Calculated results with some random noise added

GaN (gallium nitride), N_i–In_Ga complex by approximate HSE → (+2/+1) level relative to the valence band maximum 0.18 eV
SiGe (F-43m), Mg migration by the interstitial mechanism, ordered zinc-blende, charge +2 by approximate r²SCAN → three-dimensional migration energy 0.52 eV
diamond cubic Si (Fd-3m), Zn on Si's site next to interstitial Ni by approximate HSE (remark: at or just beyond a band edge in HSE06) → (+1/0) level relative to the valence band maximum -0.01 eV
4H-silicon carbide, Si_C–Sc_Si complex by approximate HSE → (0/-1) level's depth below the conduction band minimum 2.06 eV
CdTe (F-43m), H migration by the interstitial mechanism, zinc-blende, charge +1 by approximate r²SCAN → three-dimensional migration energy 0.63 eV
ZnSe (zinc selenide), P diffusing interstitially, 1+ charge state by approximate r²SCAN → three-dimensional migration energy 0.73 eV
c-indium oxide, Zn_In–C_O complex by approximate HSE (remark: the host may rearrange around C_O(+4)) → pair binding energy for (C_O–Zn_In)^{+3} from C_O^{+4} + Zn_In^{-1} (isolated defects minus complex) 2.29 eV
bulk 2H-molybdenum disulfide (P6_3/mmc), N diffusing interstitially, neutral charge state, unpaired electrons: 1 by approximate r²SCAN → migration energy barrier E_m parallel to the (0 0 1) plane 2.61 eV
InP (indium phosphide), Sn_In–Mg_In complex by approximate HSE → pair binding energy for neutral defects (isolated defects minus complex) 1.71 eV
beta-silicon nitride (P6_3/m), v_N–C_Si complex by approximate HSE (remark: C_Si–v_N can rearrange into a lower defect) → (+1/0) level's depth below the conduction band minimum 2.23 eV
rutile tin dioxide, N_O–N_O complex by approximate HSE → (+2/0) level relative to the valence band maximum 1.8 eV
baddeleyite-type hafnium oxide, Zr_Hf–W_Hf complex by approximate HSE → pair binding energy for (W_Hf–Zr_Hf)^{+1} from W_Hf^{+1} + Zr_Hf^{0} (isolated defects minus complex) -0.4 eV
GaP (gallium phosphide), Au diffusing interstitially, 1- charge state by approximate r²SCAN → three-dimensional migration energy 1.49 eV
beta-gallium oxide (C2/m), v_Ga–Al_Ga complex by approximate HSE (remark: the host may rearrange around Al_Ga–v_Ga(-2); Al_Ga–v_Ga can rearrange into a lower defect; the host may rearrange around v_Ga(-2); v_Ga can rearrange into a lower defect) → pair binding energy for Fermi energy at mid-gap (isolated defects minus complex) -0.41 eV
AlN (aluminum nitride), N_i–N_i complex by approximate HSE → pair binding energy for (N_i–N_i)^{-2} from N_i^{-1} + N_i^{-1} (isolated defects minus complex) -0.05 eV
2H-tungsten disulfide, v_S–Cl_S complex by approximate HSE → pair binding energy for (Cl_S–v_S)^{-1} from Cl_S^{0} + v_S^{-1} (isolated defects minus complex) 0.51 eV
InGaZnO4 (IGZO) (P2/m), v_Zn–Al_Zn complex, chemically ordered alloy by approximate HSE (remark: the host may rearrange around Al_Zn–v_Zn(+2); a lower state of Al_Zn–v_Zn(+2) may be missing; the host may rearrange around v_Zn(+1); a lower state of v_Zn(+1) may be missing) → pair binding energy for (Al_Zn–v_Zn)^{+2} from Al_Zn^{+1} + v_Zn^{+1} (isolated defects minus complex) 0.79 eV
GaAs (gallium arsenide), Cu_Ga defect by approximate HSE → (-1/-2) level relative to the valence band maximum 0.4 eV
alpha-Al2O3 (R-3c), Si on Al's site next to interstitial O by approximate HSE → (+1/-1) level relative to the valence band maximum 3.25 eV
HfZrO4 (HZO) (Pc), v_O–Sr_Hf complex, chemically ordered alloy by approximate HSE → pair binding energy for (Sr_Hf–v_O)^{0} from Sr_Hf^{-2} + v_O^{+2} (isolated defects minus complex) 1.32 eV
C (carbon) (Fd-3m), v_C–P_C complex by approximate HSE → (0/-1) level relative to the valence band maximum 1.56 eV
baddeleyite (zirconia), Si_Zr–Cl_O complex by approximate HSE (remark: the host may rearrange around Cl_O–Si_Zr(+3)) → (+3/+1) level relative to the valence band maximum 0.55 eV
h-boron nitride (P6_3/mmc), H_i–Be_B complex by approximate HSE → (0/-2) level relative to the valence band maximum 4.17 eV
ZnS (F-43m), Hf migration by the interstitial mechanism, zinc-blende, charge +4 by approximate HSE (remark: In r2SCAN a form with the displaced host atom further from the guest, or the host further rearranged, lies up to 0.3 eV below the lowest compact form) → three-dimensional migration energy 0.6 eV